| Compound | Space group | Method | Electronic permittivity |
|---|---|---|---|
| barium zirconium sulfide | No. 32 | ML-HSE06 | 7.31 |